Values estimated by a neural network for real and hypothetical materials (not first-principles results):

Formula & Method & Remark & n-type SBH [eV] \\
\hline
Rh(100)/single-layer BiOBr & ML-r²SCAN+rVV10 with HSE06 band edges & this method failed a lab check & -0.4 \\
monolayer MoSe2 on TiN(110) & ML-r²SCAN+rVV10 with HSE06 band edges & this method failed a lab check & 0.4 \\
MoSi2(110)/single-layer Bi2Se3 & ML-r²SCAN+rVV10 with HSE06 band edges & this method failed a lab check & -0.8 \\
Ir(100)/single-layer WSSe (Se side down) & ML-r²SCAN+rVV10 with HSE06 band edges & this method failed a lab check & 1.1 \\
monolayer PdSe2 on Cu(100) & ML-r²SCAN+rVV10 with HSE06 band edges & this method failed a lab check & 0.9 \\
Cu(110)/single-layer SnS & ML-r²SCAN+rVV10 with HSE06 band edges & this method failed a lab check & 0.7 \\
ZrC(100)/single-layer ZrSe3 & ML-r²SCAN+rVV10 with HSE06 band edges & this method failed a lab check & 0.4 \\
Ti3C2Cl2/single-layer SnO & ML-r²SCAN+rVV10 with HSE06 band edges & this method failed a lab check & 2.5 \\